Crystal; Space group; System; Method; RPBE adsorption energy of C [eV]
SrNi2; Fd-3m; (110) surface plane; ML-RPBE; 1.6